(100) Ga3VO surface (Pm-3m, #221) / ML-DFT (r2SCAN) / surface energy: 0.69 J/m²
Na9Hf20N30 (C2), (100) surface / an ML model of the study of adsorption in HSE06+D4 (starting from r²SCAN's structures) / adsorption energy of Cl by HSE06+D4: -1.49 eV
ScRhGa2 (P4/mmm) / ML-DFT (r2SCAN) / plasma frequency: 5.15 eV
glassy As0.21S0.79 / ML-DFT (r2SCAN) (remark: a learned potential made the glass) / static dielectric constant: 6.31
glassy Ga0.59Sn0.27Al0.14O1.635 / ML-r²SCAN+rVV10 (remark: a learned potential made the glass) / density: 5.49 g/cm³
interface between Sn (100) and fluorite-type CeO2 (110) / ML-r²SCAN+rVV10 with HSE06 band edges / electron barrier: 0.84 eV
1L α-In2Se3 (tetrahedral In down) in contact with AuAl2 (111) / ML-r²SCAN+rVV10 with HSE06 band edges (remark: this method failed a lab check) / electron barrier: 0.15 eV
YMo26 (Im-3m, #229) / ML-DFT (r2SCAN) / shear modulus: 119 GPa